Approximate values from a learned model for known or invented materials (not calculations)

ML-r²SCAN run on largely disordered Ni3Zr/a-HfSiO4, with 2 interfacial O atoms per nm² (remark: a learned potential made the glass; this method failed a lab check) finished: effective work function of the metal on the dielectric = 4.24 eV
ML-r²SCAN run on potassium scandium tungstate (KScW2O8) in P2/c, (010) slab finished: γ_surf = 0.36 J/m2
ML-r²SCAN+rVV10 run on interface between magnesium(0001) and SnO2-terminated cubic perovskite-type barium stannate (001) (remark: this method failed a lab check) finished: separation work = 2.20 J/m2
ML-r²SCAN run on AgLiO14S4 in P-1, (010) slab finished: γ_surf = 0.14 J/m2
ML-PBEsol + SOC run on ordered ScUSi0.5Ge0.5 in P-6m2 finished: ρ(300 K) = 124 μΩ·cm
an ML model of a dielectric-dependent hybrid + SOC run on β-In0.5Ga1.5O3/β-AlIn0.5Ga0.5O3 heterojunction, coherently strained to (001)-oriented β-Ga2O3 (remark: this method failed a lab check) finished: E_v(β-In0.5Ga1.5O3) - E_v(β-AlIn0.5Ga0.5O3) = 0.11 eV
ML-HSEsol run on MgO6PtTe in I212121 finished: formation energy from the elements = -1.28 eV atom⁻¹
ML-r²SCAN run on Ni-B-W metallic glass (23 at.% B and 8 at.% W, balance Ni) (remark: a learned potential made the glass) finished: formation energy = -0.07 eV atom⁻¹